ML estimates for possibly hypothetical materials (not calculations):

## Cs2RbPdO2 (Cm)
ML-r2SCAN+rVV10 results
hole effective mass: 6.6 mₑ